# A fitted model's guesses for known or invented materials (not first-principles results)

ML-r2SCAN+rVV10 run on NaCdP in P4/nmm finished: mean linear thermal expansion at 300 K = 21.5 ppm/K
ML-r2SCAN meta-GGA run on trigonal MoSi35C36 in P3m1, No. 156, carbon–silicon anti-site defect pair, charge: 0 finished: energy to exchange two nearby atoms = 3.98 eV
ML-r2SCAN+rVV10 run on monoclinic Rb2NpI4Br2 in C2/m, No. 12 finished: electron effective mass = 12.4 electron masses
ML-r2SCAN meta-GGA run on O in Ni at 550 K finished: free energy of segregation to grain boundaries = -1.32 eV
an ML model of a learned potential run on amorphous As62Ti38 oxide finished: density = 3.77 g/cm³
ML-r2SCAN with HSE06 band edges run on tetragonal Ag2BeSiSe4 in I-4, No. 82, Ni_{Be}, under the most favorable growth conditions for the defect (remark: further charges may be stable) finished: formation energy with Fermi level in mid gap = 0.32 eV
ML-r2SCAN+U+rVV10 run on MnAg2PbI2Br4 in Cc finished: electron effective mass = 0.71 electron masses
ML-r2SCAN meta-GGA run on amorphous SiO2/HfO2 stack with an oxide layer whose cations are 75% niobium and 25% titanium (remark: a learned potential made the glass; this method failed a lab check; the HfO2 is largely crystalline) finished: threshold shift = -0.199 V